Estimates for ideal, clean interfaces

* TiC(100) on a TiSi$_{2}$(010) (Cmcm) substrate: surrogate r2SCAN+rVV10 ideal work of separation 3 J m⁻²
* NaLuS$_{2}$(10$\bar{1}$4) on a perovskite CaSnO$_{3}$(001) substrate: surrogate r2SCAN+rVV10 ideal work of separation 0.9 J m⁻²
* LuRh$_{2}$(111) on a ZrB$_{2}$(0001) substrate: surrogate r2SCAN+rVV10 ideal work of separation 5.8 J m⁻²
* Pnma SrNbO3(100) on Cmcm ZrSi2(021): surrogate r2SCAN+rVV10 ideal work of separation 2.1 J m⁻²